| formula | symmetry | method | remark | result |
|---|---|---|---|---|
| GaP/GaP on In0.3125Ga0.6875As(001) | - | ML-HSE06 + spin-orbit coupling | this method failed a lab check | band offset CBM(second layer) − CBM(first layer) 0.00 eV |
| Cs2SnBr6 | Fm-3m | ML-r²SCAN+rVV10 | without LO-TO splitting | highest optical phonon frequency at Γ 210 cm^-1 |